Rough figures, taken from calculations and perturbed at random.

This section concerns a crystalline TiC/a-ZrO₂ gate stack, interfacial oxygen 7 nm⁻² (remark: a learned potential made the glass), whose unrelaxed W_sep in approximate r²SCAN is 3.3 J/m2.
Using approximate r2SCAN+rVV10, we find that the unrelaxed work of adhesion for single-layer ZrS₂ supported on Co(0001) is about 1.45 J/m2.
In the approximate r2SCAN+rVV10 description of single-layer phosphorene supported on Ca₂N (remark: the sheet didn't stay whole), the unrelaxed work of adhesion is about 1.9 J/m2.
According to approximate r2SCAN+rVV10, the unrelaxed work of adhesion for monolayer WS2 on Ta(111) equals about 1.56 J/m2.
In the approximate r²SCAN description of a crystalline Pd₃Hf/a-ZrO₂ gate stack, interfacial oxygen 2 nm⁻² (remark: a learned potential made the glass), the unrelaxed W_sep is 3.6 J/m2.
Checked the approximate r²SCAN unrelaxed W_sep for a La₃Pt/a-Al₂O₃ gate stack (remark: a learned potential made the glass) and got 2.93 J/m2.
The approximate r²SCAN unrelaxed W_sep for BaSr on amorphous SiO2 (remark: a learned potential made the glass) is about 3.70 J/m2.
In approximate r²SCAN, the unrelaxed W_sep associated with largely disordered Y3Ru on amorphous HfO2 with 7 O/nm² between them (remark: a learned potential made the glass) is about 3.60 J/m2.
The approximate r²SCAN result for the unrelaxed W_sep of a largely disordered Mg/a-ZrO₂ gate stack, interfacial oxygen 4.5 nm⁻² (remark: a learned potential made the glass) is about 4.09 J/m2.
Question: For a largely disordered Ca₃Mo/a-Al₂O₃ gate stack (remark: a learned potential made the glass), what is the unrelaxed W_sep in approximate r²SCAN? Answer: about 2.46 J/m2.
Approximate r²SCAN predicts the unrelaxed W_sep for a largely disordered Hf₃Ir/a-HfSiO₄ gate stack, interfacial oxygen 7 nm⁻² (remark: a learned potential made the glass) to be about 2.60 J/m2.
Density functional theory with approximate r²SCAN puts the unrelaxed W_sep for a largely disordered HfPd/a-HfO₂ gate stack (remark: a learned potential made the glass) at about 3.8 J/m2.
If you need the unrelaxed work of adhesion for monolayer α-In2Se3 (octahedral In down) on PdBi2, approximate r2SCAN+rVV10 gives 0.37 J/m2.
The table lists the approximate r²SCAN unrelaxed W_sep for a crystalline Ti₃Os/a-HfO₂ gate stack, interfacial oxygen 4.5 nm⁻² (remark: a learned potential made the glass) as about 4.07 J/m2.
For single-layer α-In₂Se₃ (tetrahedral In down) supported on Pt(110) (remark: the sheet didn't stay whole), approximate r2SCAN+rVV10 gives the unrelaxed work of adhesion as 2.3 J/m2.
